Estimated by a model fitted to DFT

[surrogate r2SCAN+rVV10] I4/m Nb5Se4(110)/P-6m2 NbN(10-10) stack: work of interfacial separation = 1.13 J m⁻²
[surrogate r2SCAN+rVV10] P63/mcm Y5Ge3(0001) on R-3m GaGeTe(0001) (remark: this method failed a lab check: work of separation): work of interfacial separation = 0.99 J m⁻²